Surrogate-model predictions for real and hypothetical materials

According to ML-r²SCAN+rVV10, Fm-3m YSb(100)/C2/m BiSe₂(100) has a dipole potential step across the interface of -0.86 eV.

According to ML-DFT-r2SCAN, the hafnium cobalt silicide Hf₆CoSi₂ [No. 189] (remark: probably metallic, and in good metals electrons carry most of the heat) has a minimum lattice contribution to the thermal conductivity of 0.759 W/mK.

According to ML-DFT-r2SCAN, the barium copper niobium sulfide BaCuNbS₄ [No. 82] (at 300 K) has a four-phonon share of heat-carrying phonon scattering in per cent of 18.3.

At the ML-DFT-r2SCAN level, the silver bismuth copper oxide Ag₂BiCuO₄ [No. 1] shows a largest intraband plasma frequency of 1.02 eV.

At the ML-DFT-r2SCAN level, the Ag-Au-Al compound Ag₂Au₅Al₂ [No. 12] shows a lightness (L*) of 88.1.

According to ML-r²SCAN+rVV10, TlHfPS₅ [No. 2] has a pressure derivative of the band gap of -107 meV/GPa.

At the ML-DFT-r2SCAN level, K2Pb(CO3)2 [R-3m] shows a highest long-wavelength LO phonon frequency ω_LO of 1535 cm⁻¹.

At the ML-DFT-r2SCAN level, the Zn-Mg-Pt compound ZnMg₂Pt₃ [No. 123] shows a 13 component of the elastic stiffness tensor in Voigt notation of 127 GPa.

According to ML-DFT-r2SCAN, the yttrium bismuth telluride Y₇BiTe₁₂ [No. 5] has a mean atomic volume of 35.7 Å³ per atom.

According to ML-DFT-r2SCAN, In7GaP8 [F-43m] has an ε_ion of 2.87.

According to ML-r²SCAN+U, a GeMoO₄(001) slab [No. 18] has an E_SS − E_V (filled surface states) of 0.277 eV.

At the ML-DFT-r2SCAN level, Ti₅VSi₃N [No. 2] shows a width of the photon-energy range with hyperbolic dispersion of 0.000 eV.

According to ML-r²SCAN+rVV10, the manganese chromium selenide MnCr₂Se₄ [No. 11] (at 300 K) has a wave-like tunneling share of κ_L in percent of 4.0.

At the ML-r²SCAN+rVV10 level, SnGeSSe [No. 156] (at 300 K) shows a median τ_ph (heat carriers) of 8.2 ps.

According to ML-DFT-r2SCAN, La₃Zr₂In₂Ir₂₁W₃ [No. 123] has an rms Fermi velocity ⟨v_F²⟩^(1/2) of 3.66 ×10⁵ m/s.

According to ML-r²SCAN+rVV10, the potassium sodium sulfide KNaS [No. 62] (at 300 K) has a κ_lat (c axis) of 1.92 W/mK.